Ba3In2As4 (Pnnm)
functional: ML-r2SCAN+rVV10
C44: 24 GPa

C28H28CoN2O6 (P-1)
functional: ML-DFT (r2SCAN)
C44: 8 GPa